P63/mmc Zr(10-11) on Fm-3m LaP(100) by ML-r2SCAN+rVV10 with HSE06 band edges (remark: this method failed a lab check) -> hole injection barrier 0.55 eV
P-3m1 Sc2C(01-11) on Pna21 CdP2(100), fit 2 by ML-r2SCAN+rVV10 with HSE06 band edges (remark: this method failed a lab check) -> hole injection barrier 1.43 eV
Pnma Co2Si(100) contact on P4/nmm WO3(001) by ML-r2SCAN+rVV10 with HSE06 band edges (remark: this method failed a lab check) -> hole injection barrier 2.30 eV
Fm-3m Ag(111) on F-43m ZnSe(100) by ML-r2SCAN+rVV10 with HSE06 band edges (remark: this method failed a lab check) -> hole injection barrier 1.16 eV
Pbcn Mo2C(010) on Fdd2 Au2O3(100) by ML-r2SCAN+rVV10 with HSE06 band edges (remark: this method failed a lab check) -> hole injection barrier 1.25 eV
P63/mmc WB2(0001) on Pnma LaInO3(100) by ML-r2SCAN+rVV10 with HSE06 band edges (remark: this method failed a lab check) -> hole injection barrier 3.47 eV
Fm-3m Al(111) contact on P-1 HfZrO4(001) [baddeleyite (001)] by ML-r2SCAN+rVV10 with HSE06 band edges (remark: this method failed a lab check) -> hole injection barrier 4.46 eV
P63/mmc AuSn(10-11) contact on P4/nmm PrSF(001) by ML-r2SCAN+rVV10 with HSE06 band edges (remark: this method failed a lab check; 4f levels left out) -> hole injection barrier 2.18 eV
Fm-3m ThGe(100) on R-3 CaPtF6(11-20) by ML-r2SCAN+rVV10 with HSE06 band edges (remark: this method failed a lab check) -> hole injection barrier 3.81 eV
Fm-3m Au(111) contact on P-31m BaSb2O6(10-11) by ML-r2SCAN+rVV10 with HSE06 band edges (remark: this method failed a lab check) -> hole injection barrier 3.17 eV
P213 PtAl(110) contact on P43212 Y2Ge2O7(001) by ML-r2SCAN+rVV10 with HSE06 band edges (remark: this method failed a lab check) -> hole injection barrier 4.50 eV
Pm-3n Nb3Pt(100) contact on R-3 ZnTiO3(0001) by ML-r2SCAN+rVV10 with HSE06 band edges (remark: this method failed a lab check) -> hole injection barrier 3.93 eV
Pm-3m MgAu(110) contact on R-3m Ge4As2Te7(0001) by ML-r2SCAN+rVV10 with HSE06 band edges (remark: this method failed a lab check) -> hole injection barrier 0.21 eV
Fm-3m LuS(100) contact on P63/mmc LiNbO2(0001) by ML-r2SCAN+rVV10 with HSE06 band edges (remark: this method failed a lab check) -> hole injection barrier 0.60 eV
P42/mnm MoO2(100) contact on F-43m GaAs(110) by ML-r2SCAN+rVV10 with HSE06 band edges (remark: this method failed a lab check) -> hole injection barrier 0.31 eV
Fm-3m VN(100) contact on Fd-3m C(100) by ML-r2SCAN+rVV10 with HSE06 band edges (remark: this method failed a lab check) -> hole injection barrier 0.97 eV
Fm-3m TaC(100) contact on Fd-3m ZnAl2O4(110), coincidence cell 4 by ML-r2SCAN+rVV10 with HSE06 band edges (remark: this method failed a lab check) -> hole injection barrier 4.04 eV
Pnma MoGe2(001) contact on I41/amd HfSiO4(101), coincidence cell 2 by ML-r2SCAN+rVV10 with HSE06 band edges (remark: this method failed a lab check) -> hole injection barrier 4.04 eV
P4/mmm TiAl(101) contact on Fm-3m Li2O(111) by ML-r2SCAN+rVV10 with HSE06 band edges (remark: this method failed a lab check) -> hole injection barrier 2.46 eV
P63/mmc Zn(0001) contact on P2/c YTaO4(11-1) by ML-r2SCAN+rVV10 with HSE06 band edges (remark: this method failed a lab check) -> hole injection barrier 4.53 eV
Pm-3m Cu3Au(111) on I-42d CuAlTe2(110) by ML-r2SCAN+rVV10 with HSE06 band edges (remark: this method failed a lab check) -> hole injection barrier 0.83 eV
Fm-3m TiN(100) on Pm-3m CsPbCl3(100) by ML-r2SCAN+rVV10 with HSE06 band edges (remark: this method failed a lab check) -> hole injection barrier 2.00 eV
Fdd2 Y3Ge5(011) on C2/m As2Te3(100) by ML-r2SCAN+rVV10 with HSE06 band edges (remark: this method failed a lab check) -> hole injection barrier 0.45 eV
P63/mmc Ti2AlN(0001) contact on P-3m1 CaMg2N2(10-11) by ML-r2SCAN+rVV10 with HSE06 band edges (remark: this method failed a lab check) -> hole injection barrier 2.04 eV
P21/m Ir4Si5(001) contact on Ia-3 Gd2O3(110) by ML-r2SCAN+rVV10 with HSE06 band edges (remark: this method failed a lab check; 4f levels left out) -> hole injection barrier 4.10 eV
P21/m Pt6Si5(001) contact on Pm-3m SrTiO3(100) by ML-r2SCAN+rVV10 with HSE06 band edges (remark: this method failed a lab check) -> hole injection barrier 3.11 eV
P42/mnm IrO2(110) contact on P63/mmc SrIn2P2(0001) by ML-r2SCAN+rVV10 with HSE06 band edges (remark: this method failed a lab check) -> hole injection barrier 0.07 eV
P21/m MoTe2(001) on P63/mmc K3Sb(10-10), fit 4 by ML-r2SCAN+rVV10 with HSE06 band edges (remark: this method failed a lab check) -> hole injection barrier 0.21 eV
Fd-3m PrMg2(110) contact on F-43m InAs(110), coincidence cell 3 by ML-r2SCAN+rVV10 with HSE06 band edges (remark: this method failed a lab check; 4f levels left out) -> hole injection barrier 0.66 eV
Fm-3m Co2FeAl(100) contact on Pnma ScAlO3(110) by ML-r2SCAN+rVV10 with HSE06 band edges (remark: this method failed a lab check) -> hole injection barrier 4.04 eV
Fm-3m NiSi2(111) on Pnma GdGaO3(001) by ML-r2SCAN+rVV10 with HSE06 band edges (remark: this method failed a lab check; 4f levels left out) -> hole injection barrier 4.03 eV
Fd-3m LaRh2(100) on C2/c Li3TaO4(001) by ML-r2SCAN+rVV10 with HSE06 band edges (remark: this method failed a lab check) -> hole injection barrier 4.39 eV